formula, space group, theory, density [g/cm³]
AlNb2Sn3, "Cmmm, orthorhombic", ML-DFT (r2SCAN), 7.64
Pt2RhZn, "Fm-3m, cubic", ML-DFT (r2SCAN), 16.0
PtNaSeO6, "C2/c, monoclinic", ML-DFT (r2SCAN), 6.03
NbScZrGe, "P4/mmm, tetragonal", ML-DFT (r2SCAN), 6.51
S5N, Pc, ML-DFT (r2SCAN), 1.94
Bi2La7Rb7Te17, "Pc, monoclinic", ML-r2SCAN+rVV10, 5.37
CuThCaN2, "C2/m, monoclinic", ML-DFT (r2SCAN), 7.42
AgHf3Pd4O12, "R32, rhombohedral", ML-r2SCAN+U, 8.59
RuSnBaO5, "Pbam, orthorhombic", ML-DFT (r2SCAN), 6.48
Cu6Ga, R-3m, ML-DFT (r2SCAN), 8.90
Pb4Rb5Sb4O16, "Cmmm, orthorhombic", ML-r2SCAN+rVV10, 6.74
Pt7Ge, "Cmme, orthorhombic", ML-DFT (r2SCAN), 19.5
MoPd4Ni, P2/m, ML-DFT (r2SCAN), 11.3
AlCr3Nb2, "R-3m, rhombohedral", ML-DFT (r2SCAN), 7.22
MoIn2Se5, "C2221, orthorhombic", ML-r2SCAN+rVV10, 5.73
CrTaO4F3, Cc, ML-DFT (r2SCAN), 4.64